This document contains no calculations or measurements, only machine-learned estimates of what each named method would give. Some random noise has been added.

The ML-estimated r2SCAN meta-GGA data give the separation energy per unit area (after relaxation, impurity kept on the side that minimizes the energy) for Au (111) in contact with Ti-terminated TiB₂ (0001) across an interface containing an amount of Mg equivalent to 0.57 ML (remark: not checked against measurements) as 2.9 J/m^2.
The dopant segregation energy (positive if the dopant prefers the semiconductor interior to every interface site) that ML-estimated r2SCAN meta-GGA assigns to the Ag_i defect at the Au/Ge (001) interface (remark: an idealized interface) is -2.04 eV.
For the binding energy (positive if they attract) (between neutral defects) of a complex of a bismuth atom occupying a germanium lattice site and a scandium atom occupying a germanium lattice site (Bi_Ge–Sc_Ge) in α-quartz germanium(IV) oxide (P3₁21), ML-estimated HSE06 hybrid DFT yields about 4.41 eV.
System: a nearest-neighbor Ag_Ge–Br_Ge pair in zincblende Si₀.₅Ge₀.₅ (F-43m, modeled as an ordered alloy); functional: ML-estimated HSE06 hybrid DFT; complex binding energy for neutral pair from neutral constituents (positive means attraction): about 1.3 eV.
Property: relaxed work of separation; system: an overlayer of Cu (111) on corundum-type Al₂O₃ (0001) with H at a coverage of 1/4 ML at the buried interface (remark: not checked against measurements); ML-estimated r2SCAN meta-GGA value: 0.62 J/m^2.
Method: ML-estimated HSE06 hybrid DFT; property: binding energy (positive if they attract) (between neutral defects); structure: the Re-In pair (Re_Ge–In_Ge) in zincblende SiGe (compositionally ordered alloy); value: 0.1 eV.
Using ML-estimated r2SCAN+rVV10, we find that the interfacial work of separation for the NiAl (110)/CoSi (001) junction incorporating 7.0e14 O atoms per square centimetre (remark: this method has passed no lab check, and failed one on pairs that react) is 1.26 J/m^2.
According to ML-estimated r2SCAN meta-GGA, the segregation energy (energy change on moving the dopant from inside the semiconductor to its most stable interface site) for a single W interstitial at the interface of CaSi (CrB type) on Ge (001) (remark: an idealized interface) equals -2.0 eV.
For a Ta–vacancy defect pair (Taᵢ–V_{N}) in cubic BN (F-43m, no. 216), ML-estimated HSE06 hybrid DFT gives the complex binding energy for neutral defects (energy released on pairing) as about 7.74 eV.
ML-estimated r2SCAN meta-GGA puts the relaxed interfacial work of separation for In (101) bonded to C-terminated W₂C (110) with Cl at a coverage of 0.56 ML in between (remark: not checked against measurements) at 0.71 J/m^2.
For Se occupying one Si site sitting between the Zn film and the Si (111) surface (remark: an idealized interface), ML-estimated r2SCAN meta-GGA gives the segregation energy (minimum dopant energy over interface sites minus its energy within the semiconductor) as -2.4 eV.
With ML-estimated r2SCAN+rVV10, the work of adhesion (energy per area to part the interface into relaxed surfaces, leaving the impurity where the energy is lower) for the W (110)/TiN (110) stack with 1.3e15 O atoms per square centimetre between the layers (remark: this method has passed no lab check, and failed one on pairs that react) is 2.12 J/m^2.
As for a vacancy of O next to In on Y's site in cubic Y2O3 (Ia-3), the association energy (energy cost of separating the pair) for neutral pair from neutral constituents with ML-estimated HSE06 hybrid DFT comes out at 0.8 eV.
For the impurity-modified work of separation for an overlayer of AgMg (110) on LaScO₃ (100) with a sheet density of 8.7e14 B atoms per cm² at the buried interface (remark: not checked against measurements), the ML-estimated r2SCAN meta-GGA value is about 1.2 J/m^2.
